Formula; Method; Remark; Work of separation [J/m²]
I-42m Zr3GeO8(001) on P4/nmm NaMgAs(001); ML-r2SCAN+rVV10; this method failed a lab check; 0.52
I4/mcm W₅Si₃(101)/P6̄m2 ZrTe(101̄1) stack; ML-r2SCAN+rVV10; this method failed a lab check; 3.15
I4/mmm VNi₃(001)/Pca2₁ CoAsS(120) stack; ML-r2SCAN+rVV10; this method failed a lab check; 3.25
Im-3m Na(110) on P63mc InN(11-20); ML-r2SCAN+rVV10; this method failed a lab check; 1.25
Fd3̄m LaPt₂(111)/F4̄3m GaP(110) stack; ML-r2SCAN+rVV10; this method failed a lab check; 2.09
Fm3̄m InTe(111)/F4̄3m ErNiSb(110) stack; ML-r2SCAN+rVV10; this method failed a lab check; 1.48
Fd3̄m ZnRh₂O₄(110)/Ia3̄ La₂O₃(110) stack; ML-r2SCAN+rVV10; this method failed a lab check; 2.24
I4/mmm In(101)/C2/m As₂Te₃(001) stack; ML-r2SCAN+rVV10; this method failed a lab check; 0.59